Properties predicted by machine learning for real and hypothetical materials (not calculations):

We ran ML-HSE on SrB$_4$N$_5$H (space group #14) and found that its predicted E$_g$ is 4.40 eV.